Compound, Functional, Remark, Form. energy [eV/atom]
amorphous Sb5Si7Se60Te28, ML-r²SCAN+D3, a learned potential made the glass, -0.04
amorphous Si50Mg50 oxynitride with 21% N, ML-DFT (r2SCAN), a learned potential made the glass, -2.50
non-crystalline Si9Te18Se73 (at.%), ML-r²SCAN+D3, a learned potential made the glass, -0.03
non-crystalline Si0.79Al0.21O1.7N0.13, ML-DFT (r2SCAN), a learned potential made the glass, -2.78
"non-crystalline Sc2O3–SiO2 (39.9 mol% Sc2O3, 60.1 mol% SiO2)", ML-DFT (r2SCAN), a learned potential made the glass, -3.32
amorphous Si51La28Ti21 oxide, ML-DFT (r2SCAN), a learned potential made the glass, -3.20
"non-crystalline SiO2–Y2O3–Al2O3 (78 mol% SiO2, 17.7 mol% Y2O3, 4.3 mol% Al2O3)", ML-DFT (r2SCAN), a learned potential made the glass, -3.18
non-crystalline Si0.5La0.26Ta0.24O1.19N0.53, ML-DFT (r2SCAN), a learned potential made the glass, -2.52
non-crystalline Te73S27 (at.%), ML-r²SCAN+D3, a learned potential made the glass, 0.10
"non-crystalline Al2O3–SiO2–SrO (50.4 mol% Al2O3, 33.1 mol% SiO2, 16.5 mol% SrO)", ML-DFT (r2SCAN), a learned potential made the glass, -3.13
non-crystalline Ga54As24Sb22 (at.%), ML-r²SCAN+D3, a learned potential made the glass, -0.29
"non-crystalline Al2O3–SiO2–Sc2O3 (35 mol% Al2O3, 54 mol% SiO2, 10.9 mol% Sc2O3)", ML-DFT (r2SCAN), a learned potential made the glass, -3.12
non-crystalline As22Sb6Te32Se40 (at.%), ML-r²SCAN+D3, a learned potential made the glass, 0.02
"non-crystalline SiO2–Al2O3–Ta2O5 (74.2 mol% SiO2, 18.2 mol% Al2O3, 7.5 mol% Ta2O5)", ML-DFT (r2SCAN), a learned potential made the glass, -2.95
"non-crystalline Al2O3–MgO–La2O3–SiO2 (54.1 mol% Al2O3, 29.5 mol% MgO, 9.8 mol% La2O3, 6.6 mol% SiO2)", ML-DFT (r2SCAN), a learned potential made the glass, -3.17
amorphous Si13Ga6Se81, ML-r²SCAN+D3, a learned potential made the glass, -0.19
non-crystalline Mg0.55Si0.45O1.11N0.23, ML-DFT (r2SCAN), a learned potential made the glass, -2.58
non-crystalline Si36S64 (at.%), ML-r²SCAN+D3, a learned potential made the glass, -0.61
non-crystalline Si0.53Sr0.36Ta0.11O0.9N0.53, ML-DFT (r2SCAN), a learned potential made the glass, -2.36
non-crystalline Ge42Si8Se50 (at.%), ML-r²SCAN+D3, a learned potential made the glass, -0.15
non-crystalline Ge14Si10Sb15Se16S45 (at.%), ML-r²SCAN+D3, a learned potential made the glass, -0.32
non-crystalline Ga9Sb55Te8Se28 (at.%), ML-r²SCAN+D3, a learned potential made the glass, -0.13
amorphous Si20Sb5Se59Te16, ML-r²SCAN+D3, a learned potential made the glass, -0.23
non-crystalline Ga53Te15S32 (at.%), ML-r²SCAN+D3, a learned potential made the glass, -0.53
"non-crystalline Al2O3–Ta2O5–SiO2 (60.6 mol% Al2O3, 22.9 mol% Ta2O5, 16.5 mol% SiO2)", ML-DFT (r2SCAN), a learned potential made the glass, -3.05
non-crystalline Ga74Si6As6Se14 (at.%), ML-r²SCAN+D3, a learned potential made the glass, -0.39
non-crystalline Al0.48Si0.46Ti0.06O1.15N0.4, ML-DFT (r2SCAN), a learned potential made the glass, -2.47
amorphous Si37Mg35Y28 oxide, ML-DFT (r2SCAN), a learned potential made the glass, -3.20
non-crystalline Ga28Si23Se49 (at.%), ML-r²SCAN+D3, a learned potential made the glass, -0.37
non-crystalline Y0.38Si0.36Ta0.26O1.64N0.2, ML-DFT (r2SCAN), a learned potential made the glass, -3.05
amorphous La69Si31 oxide, ML-DFT (r2SCAN), a learned potential made the glass, -3.47
amorphous Se24S76, ML-r²SCAN+D3, a learned potential made the glass, 0.04